Properties predicted by machine learning:

Q: What does ML-r2SCAN+D4 give for Y$_8$Zn$_6$PtAu (P1)?
A: The shear modulus is 34 GPa.